Machine-learning estimates, not calculations

| Crystal | Symmetry | Case | Method | Result |
|---|---|---|---|---|
| monoclinic HfO2 | P21/c | nearest-neighbor pair of an O_i interstitial and P replacing a Hf atom | ML-estimated HSE06 | pair binding energy at total charge +3 0.31 eV |
| wurtzite GaN | - | As in place of one N atom paired with P substituting for Ga | ML-estimated HSE06 | binding energy for As_N(0) + P_Ga(+2) → As_N–P_Ga(+2) 0.47 eV |